These calculated values have been blurred a little, so none is exact

crystal & symmetry & system & functional & remark & result \\
\hline
rutile GeO2 & - & Al_Ge-V_O pair & approximate HSE06 & - & complex binding energy, Al_Ge(-1) + v_O(+2) → Al_Ge–v_O(+1) 1.28 eV \\
4H-SiC & - & complex of a S atom occupying a C lattice site and a vanadium atom occupying a Si lattice site & approximate HSE06 & - & binding energy (positive if bound) for ($\mathrm{S_{C}}$-$\mathrm{vanadium_{Si}}$) (q = +1) formed from $\mathrm{S_{C}}$ (q = +2) + $\mathrm{vanadium_{Si}}$ (q = -1) 2.26 eV \\
diamond cubic Si & Fd-3m & O interstitial next to Se on the Si sublattice & approximate HSE06 & - & pair binding energy for a Fermi level at the conduction band's bottom 0.44 eV \\
wurtzite GaN & - & Li replacing a Ga atom next to Si in place of one Ga atom & approximate HSE06 & - & pair binding energy at total charge 0 0.64 eV \\
wurtzite AlN & - & substitutional O on the N site adjacent to the S-on-N substitution & approximate HSE06 & - & E_B (neutral) 1.03 eV \\
zinc-blende GaAs & F-43m & complex of a silicon atom occupying a gallium site and substitutional tellurium on the arsenic sublattice & approximate HSE06 & - & energy released by the reaction Si_Ga(+1) + Te_As(+1) → Si_Ga–Te_As(+2) -0.81 eV \\
bixbyite In2O3 & - & magnesium at an indium site next to zirconium substituting for indium & approximate HSE06 & - & pair binding energy at total charge 0 0.49 eV \\
monoclinic HfO2 & - & Sc on the Hf site paired with a Ta atom occupying a Hf site & approximate HSE06 & - & fixed-charge binding energy (q = 0) 0.56 eV \\
InGaZnO4 & P2/m & V_Ga-H_i complex, an ordered alloy & approximate HSE06 & the host may rearrange around v_Ga–H_i(+1); the host may rearrange around v_Ga(0); v_Ga can rearrange into a lower defect & binding energy (attraction positive) for v_Ga(0) + H_i(+1) → v_Ga–H_i(+1) 1.72 eV \\
wurtzite BeO & - & B on Be's site next to B on Be's site & approximate HSE06 & - & pair binding energy at total charge -2 0.9 eV \\
fluorite CaF2 & - & one F atom in an interstitial position as a nearest neighbour of one O atom in place of a host F atom & approximate HSE06 & - & reaction energy gain for O_F(0) + F_i(-1) → O_F–F_i(-1) 0.39 eV \\